{"compound": "TiAl(101) in contact with orthorhombic perovskite-type YAlO3(001)", "method": "ML-r²SCAN+rVV10", "remark": "this method failed a lab check", "ideal work of separation (W_sep) [J/m²]": 1.88}
{"compound": "TiNa11As5", "space_group": "#8", "method": "ML-r²SCAN", "electronic contribution to the dielectric constant": 6.91}
{"compound": "Fe3MgCl12", "space_group": "#2", "method": "ML-r²SCAN+U", "bulk modulus K [GPa]": 9.3}
{"compound": "Cu2CdGeSeTe3", "space_group": "Cm", "system": "F on Te's site", "method": "ML-DD-RSH-CAM", "remark": "further charges may be stable", "(+/0) thermodynamic transition level above the valence band edge [eV]": 0.75}
{"compound": "CaSbO2F", "space_group": "P21/c", "method": "ML-HSEsol", "estimated bandgap energy [eV]": 4.18}
{"compound": "β-In2O3/β-Al0.75In0.5Ga0.75O3 heterojunction, pseudomorphic on β-In0.25Ga1.75O3(010)", "method": "an ML model of a dielectric-dependent hybrid + spin-orbit coupling", "remark": "this method failed a lab check", "conduction band offset ΔEc (positive if lower in β-In2O3) [eV]": 1.39}
{"compound": "AlCu7GeW2", "space_group": "P31m", "method": "ML-GGA-PBEsol", "estimated bandgap energy [eV]": 0.00}
{"compound": "GeSe2(10-11) [P3121] contacted by hexagonal C(0001)", "method": "ML-r²SCAN+rVV10 with HSE06 band edges", "remark": "this method failed a lab check", "electron injection barrier [eV]": 0.52}
{"compound": "Nb", "space_group": "Im-3m", "system": "dilute Cu solute", "method": "ML-r²SCAN", "enthalpy of dissolution of the solute from its elemental form [eV]": 0.46}
{"compound": "Cs2MgCdAs2", "space_group": "P-4m2", "method": "ML-r²SCAN", "remark": "without LO-TO splitting", "highest Γ-point phonon frequency [cm⁻¹]": 231}
{"compound": "TiCdTePbO6", "space_group": "#21", "system": "at 300 K", "method": "ML-r²SCAN+rVV10", "κL (isotopically pure) [W/m·K]": 1.47}
{"compound": "Ta2Bi", "space_group": "P4/nmm", "method": "ML-r²SCAN", "shear modulus G [GPa]": 24.4}